Machine-learning estimates, not calculations

ML-r²SCAN+rVV10 run on NiS(11-20) (R3m) on top of ThP(100) (Fm-3m) finished: work of separation = 1.88 J/m²
ML-r²SCAN+rVV10 run on Pmmn Cu3Sn(001) on Pnma BaCO3(001) (remark: this method failed a lab check: work of separation) finished: work of separation = 0.47 J/m²
ML-r²SCAN+rVV10 run on LuPd(110) (Pm-3m) on top of NiB(110) (Cmcm) finished: work of separation = 3.31 J/m²
ML-r²SCAN+rVV10 run on CaZn2As2(10-11) (P-3m1) on top of CaI2(0001) (P-3m1) finished: work of separation = 0.22 J/m²
ML-r²SCAN+rVV10 run on CsPbBr3(110) (Pm-3m) on top of AlGaAs2(112) (P-4m2) [zincblende (110)] finished: work of separation = 0.56 J/m²
ML-r²SCAN+rVV10 run on P6/mmm ZrB2(10-11) on I4/mmm Ba2PbO4(112) (remark: this method failed a lab check: work of separation) finished: work of separation = 2.92 J/m²
ML-r²SCAN+rVV10 run on FeNi3(100) (Pm-3m) on top of ZnS(100) (F-43m) (remark: this method failed a lab check: work of separation) finished: work of separation = 2.54 J/m²
ML-r²SCAN+rVV10 run on ErAs(100) (Fm-3m) on top of InGaO3(0001) (P63/mmc) (remark: this method failed a lab check: work of separation) finished: work of separation = 1.21 J/m²
ML-r²SCAN+rVV10 run on NdCd(110) (Pm-3m) on top of MgCu2(100) (Fd-3m) finished: work of separation = 2.14 J/m²
ML-r²SCAN+rVV10 run on Fm-3m Ba2MgWO6(111) on P-3m1 Ho2O2Se(0001) finished: work of separation = 1 J/m²
ML-r²SCAN+rVV10 run on Fm-3m Cs2TeCl6(110) on Fm-3m Na2Te(110) finished: work of separation = 0.26 J/m²
ML-r²SCAN+rVV10 run on I4/mmm Ca2ZnN2(001) on Pm-3m SrZrO3(100) finished: work of separation = 1.63 J/m²